Machine-learning estimates for possibly hypothetical materials (not simulated directly)

When a (100)-oriented PtCa2Si2 surface [No. 12] is calculated with ML-RPBE, the RPBE adsorption energy of H is -0.36 eV.
When the (0001) surface of Ge2TiN [P63/mmc] is calculated with ML-RPBE, the RPBE adsorption energy of N is 0.70 eV.
We ran ML-RPBE on a (001)-oriented Ti3TaYb4Te2 surface [No. 5] and found that its RPBE adsorption energy of O is -2.58 eV.
We ran ML-r2SCAN meta-GGA on a (001)-oriented Mo2AuCo7 surface [No. 123] and found that its r2SCAN-calculated nitrogen adsorption energy ΔE_N is 0.52 eV.
When a (130)-oriented Be3PoTe2 surface [No. 36] is calculated with an ML model of the study of adsorption in HSE06+D4 (starting from r2SCAN+rVV10's structures), the ΔE_ads(CO) at the HSE06-D4 level is -0.94 eV.
We ran ML-BEEF-vdW, on RPBE's structures on a (100)-oriented Ir2Sc surface [No. 227] and found that its BEEF-vdW adsorption energy of CO is -2.42 eV.
When a (001)-oriented InPt7Sb2 surface [No. 139] is calculated with an ML model of the study of adsorption in HSE06 (starting from r2SCAN's structures), the E_ads of OH (HSE06) is 0.74 eV.
We ran ML-RPBE on a (0001)-oriented InP3 surface [No. 166] and found that its RPBE adsorption energy of O is 0.48 eV.
When the (11-1) surface of Ag7V8O24 [Pm] is calculated with ML-RPBE, the RPBE adsorption energy of H is -1.40 eV.
We ran ML-RPBE on a (100)-oriented anticotunnite Mg2Ge surface and found that its RPBE adsorption energy of N is 0.38 eV.
When a (111)-oriented CuIrAl6 surface [No. 225] is calculated with ML-RPBE, the RPBE adsorption energy of H is -0.21 eV.
We ran an ML model of the study of adsorption in HSE06 (starting from r2SCAN's structures) on a (20-21)-oriented V4CAs3 surface [No. 194] and found that its E_ads of H2O (HSE06) is -0.82 eV.
We ran ML-r2SCAN meta-GGA on the (131) surface of SrPdSi3 [Cmmm] and found that its r2SCAN-calculated hydrogen adsorption energy ΔE_H is -0.44 eV.
When a (01-11)-oriented PtCoZnSc5Mg surface [No. 164] is calculated with an ML model of the study of adsorption in HSE06+D4 (starting from r2SCAN's structures), the ΔE_ads(OH) at the HSE06-D4 level is -2.62 eV.
When a (010)-oriented MnCu2SiSe4 surface [No. 31] is calculated with an ML model of the study of adsorption in HSE06+D4 (starting from r2SCAN's structures), the ΔE_ads(CH3) at the HSE06-D4 level is 1.57 eV.
When a (150)-oriented AgPdHf surface [No. 63] is calculated with ML-RPBE, the RPBE adsorption energy of H is -0.37 eV.